Rough figures, taken from calculations and perturbed at random

β-Ga2O3, S_O-V_Ga complex by approximate HSE06 (remark: S_O–v_Ga can rearrange into a lower defect; v_Ga can rearrange into a lower defect) -> binding energy for E_F pinned at the conduction band's bottom 0.79 eV
zinc-blende GaAs [F-43m], nearest-neighbour pair of the Ga-on-As substitution and C occupying one As site by approximate HSE06 -> energy gain upon C_As(-1) + Ga_As(-1) → C_As–Ga_As(-2) -0.6 eV
wurtzite GaN, Zn_Ga-V_Ga complex by approximate HSE06 (remark: Zn_Ga–v_Ga can rearrange into a lower defect) -> binding energy associated with Zn_Ga(-1) + v_Ga(0) → Zn_Ga–v_Ga(-1) 0.08 eV
InGaZnO4 [P2/m], Zn_Ga substitutional defect next to Al substituting for Ga, an ordered alloy by approximate HSE06 -> binding energy with the Fermi level at the conduction band's bottom 0.45 eV
α-Al2O3, C_Al-Mg_Al pair by approximate HSE06 -> pair binding energy (C_Al(+1) + Mg_Al(-1) → C_Al–Mg_Al(0)) 0.57 eV
silicon, Sn_Si substitutional defect as a nearest neighbour of the Zn_Si substitutional defect by approximate HSE06 -> fixed-charge binding energy for Sn_Si(0) + Zn_Si(-1) → Sn_Si–Zn_Si(-1) 0.61 eV
monoclinic HfO2 [P21/c], Sc_Hf-H_i complex by approximate HSE06 -> binding energy with the Fermi level at the conduction band's bottom -0.25 eV
Hf0.5Zr0.5O2 in hafnia's polar orthorhombic form, with Hf and Zr in alternate (001) planes, F atom occupying an O site next to Ga in place of one Hf atom by approximate HSE06 -> binding energy, neutral complex from neutral partners 4.71 eV
diamond-cubic Ge, B_Ge-B_Ge pair by approximate HSE06 -> binding energy (positive if they attract) (B_Ge(-1) + B_Ge(-1) → B_Ge–B_Ge(-2)) -0.76 eV
B4 ZnO, Na_Zn-V_Zn complex by approximate HSE06 (remark: the host may rearrange around Na_Zn–v_Zn(0); a level of Na_Zn may be missing) -> Fermi-level-dependent binding energy at the valence band's top 1.53 eV
rutile GeO2 [P42/mnm], F on O's site next to N on O's site by approximate HSE06 (remark: F_O–N_O(+6) may not be converged; the host may rearrange around F_O–N_O(+6); N_O(+5) can rearrange into a lower defect; N_O(+5) may not be converged; the host may rearrange around N_O(+5)) -> pair binding energy for a Fermi level at the valence band's top -0.9 eV
hafnon, HfSiO4, Al_Si substitution paired with a Si_Hf substitution by approximate HSE06 (remark: Al_Si–Si_Hf can rearrange into a lower defect) -> complex binding energy, Al_Si(-1) + Si_Hf(-1) → Al_Si–Si_Hf(-2) 0.23 eV